Surrogate-model predictions for possibly hypothetical materials (not calculations)

Hf6Pd16Ga7(210) surface (#225) / ML-r²SCAN / specific surface energy: 1.7 J/m^2
Mg3Zr9C2N10(100) surface (#139) / ML-r²SCAN / specific surface energy: 1.5 J/m^2